Estimated by a model fitted to DFT

* BaNb₄O₆(100)/Li₃TaO₄(001) interface: surrogate r2SCAN+rVV10 (remark: this method failed a lab check: work of separation) work of separation 2.94 J/m²
* cubic La(100)/Sr(0001) interface: surrogate r2SCAN+rVV10 work of separation 1.12 J/m²
* NbIr₃(111)/Pd₂Si(112̄1) interface: surrogate r2SCAN+rVV10 work of separation 4.22 J/m²
* Ti₂C(100)/Bi₂OS₂(001) interface: surrogate r2SCAN+rVV10 (remark: this method failed a lab check: work of separation) work of separation 2.48 J/m²
* LaCu₂(0001)/TaSb₂(001) interface: surrogate r2SCAN+rVV10 work of separation 2.72 J/m²
* Pmmn RuB2(100) on P63/mmc Co(10-11): surrogate r2SCAN+rVV10 work of separation 3.98 J/m²
* Fm-3m LiF(100) on Pnnm In4Se3(010): surrogate r2SCAN+rVV10 work of separation 0.17 J/m²
* P-4m2 AlGaAs2(100) [zincblende (110)] on Pnma SrHfO3(010): surrogate r2SCAN+rVV10 work of separation 1.36 J/m²
* BaPd(010)/Ti₂GaN(101̄1) interface: surrogate r2SCAN+rVV10 work of separation 1.33 J/m²
* ScB₂(112̄0)/Tc(0001) interface: surrogate r2SCAN+rVV10 work of separation 4.73 J/m²
* Cd(0001)/CaF₂(111): surrogate r2SCAN+rVV10 (remark: this method failed a lab check: a work of adhesion's change between two substrates) work of separation 0.33 J/m²
* P63/mmc Zr2InN(0001) on Ccce AuSn4(001): surrogate r2SCAN+rVV10 work of separation 3.13 J/m²